ML-r²SCAN gives Mg2Zn3Cd3O8 (space group Cmmm) an electron band mass of 0.213 m_e. ML-r²SCAN+rVV10 predicts that Ca$_{3}$I$_{2}$Mn$_{2}$O$_{4}$ (space group I4/mmm, no. 139) has an electron band mass of 0.75 m_e. ML-r²SCAN predicts that Cs3FeSi3Te4As4 (space group P-43m) has an electron band mass of 3.1 m_e. ML-r²SCAN gives BaNb$_{8}$O$_{32}$Rb$_{8}$Sr$_{7}$ (space group P2$_{1}$2$_{1}$2$_{1}$, no. 19) an electron band mass of 1.55 m_e.